Rough figures, taken from calculations and perturbed at random.

Within approximate r2SCAN, the association energy ((Al$_{\mathrm{Si}}$-Si$_{\mathrm{C}}$)$^{-}$ formed from Al$_{\mathrm{Si}}^{-}$ + Si$_{\mathrm{C}}^{0}$, isolated defects minus complex) for an Al$_{\mathrm{Si}}$-Si$_{\mathrm{C}}$ pair in 4H-SiC (P6$_{3}$mc, No. 186) comes to about -0.51 eV.
For Mn interstitial migration in S2 W1 (P6$_{3}$/mmc, No. 194, bulk 2H, charge state 0, unpaired electrons: 3) (remark: In r2SCAN, at the highest saddle, 1.0 electrons are in levels that lie above the host's conduction edge or under 0.15 eV below it, so they may be the host's, and the defect may not hold this charge there), the migration barrier within the (0 0 1) plane expected from approximate r2SCAN is 0.2 eV.
With exchange and correlation described by approximate r²SCAN+rVV10 with HSE06 band edges, the Schottky barrier to the conduction band for Ag(111)/Al$_{2}$SiO$_{5}$(101) is about 2.86 eV.
For V$_{\mathrm{Nb}}$-mediated Pt$_{\mathrm{Nb}}$ diffusion in Nb (Im$\bar{3}$m, No. 229, bcc), the approximate r2SCAN monovacancy formation energy is about 2.78 eV.
Density functional theory with approximate r²SCAN+rVV10 with HSE06 band edges puts the CBO (PbFI relative to HfSe$_{2}$) for the 2D heterostructure PbFI/HfSe$_{2}$ at 0.47 eV.
Estimated VBO (MgCN$_{2}$ relative to WSe$_{2}$) for rhombohedral MgCN$_{2}$(01$\bar{1}$2) on a hexagonal WSe$_{2}$(0001) substrate (approximate r²SCAN+rVV10 with HSE06 band edges): about -0.62 eV.
Property: Schottky barrier to the conduction band; system: the β-Ta$_{2}$N(11$\bar{2}$$\bar{1}$)/SnSe(111) (Cmcm) interface (remark: this method failed a lab check: a barrier's change between two metals on one substrate); approximate r²SCAN+rVV10 with HSE06 band edges value: about 0.00 eV.
The table lists the approximate HSE06 association energy (neutral pair from neutral constituents, isolated defects minus complex) for a Li$_{\mathrm{Ga}}$-Sn$_{\mathrm{Ga}}$ pair in β-Ga$_{2}$O$_{3}$ as about 3.1 eV.
With the approximate r²SCAN+rVV10 with HSE06 band edges functional, the Schottky barrier to the conduction band for the orthorhombic MoP$_{2}$(010)/cubic NaF(100) interface (remark: this method failed a lab check: a barrier's change between two metals on one substrate) works out to about 5.1 eV.
In the case of Al substituting for Ge or Si at the Si$_{0.5}$Ge$_{0.5}$/Si(111) heterointerface (0.65×10¹⁴ per cm²) (remark: the alloy is an ordered stand-in), the interface segregation energy with respect to a bulk-like site in Si$_{0.5}$Ge$_{0.5}$ from approximate r2SCAN is 0.03 eV.
Within the approximate r²SCAN+rVV10 with HSE06 band edges approximation, the Schottky barrier to the valence band for monolayer GeS on VTe2 (remark: this method failed a lab check: a barrier's change between two contacts, against spectra) takes the value about 0.6 eV.
Density functional theory with approximate HSE06 puts the association energy ((Be$_{\mathrm{Ga}}$-Mg$_{\mathrm{Ga}}$)$^{2-}$ formed from Be$_{\mathrm{Ga}}^{-}$ + Mg$_{\mathrm{Ga}}^{-}$, isolated defects minus complex) for Be on Ga's site next to Mg on Ga's site in zinc-blende GaAs (F-43m) at -0.2 eV.
